Learned estimates of DFT results for possibly hypothetical materials (not calculations):

Task: estimate the ML-DFT (r2SCAN) result for HfAuGa (F-43m).
Answer: average electron effective mass 0.5 m_e

Task: estimate the ML-r2SCAN+U result for Ra4Mn2O7 (radium manganese oxide) (Cmce).
Answer: average electron effective mass 4 m_e

Task: estimate the ML-r2SCAN+U result for MnZn2F8 (manganese zinc fluoride) (I-42m).
Answer: average electron effective mass 4 m_e

Task: estimate the ML-DFT (r2SCAN) result for SnNb2O6 (tin niobium oxide) (R3).
Answer: average electron effective mass 5 m_e

Q: What does ML-DFT (r2SCAN) give for Ag5As3P2S5O5 (P63mc)?
A: The average electron effective mass is 1.0 m_e.

Q: What does ML-DFT (r2SCAN) give for BiMgF5 (bismuth magnesium fluoride) (C2/c)?
A: The average electron effective mass is 1.3 m_e.

Q: What does ML-DFT (r2SCAN) give for Li6GeBr8 (Fm-3m)?
A: The average electron effective mass is 0.7 m_e.

Task: estimate the ML-r2SCAN+rVV10 result for ordered Mg0.25Hg0.75O (C2).
Answer: average electron effective mass 0.6 m_e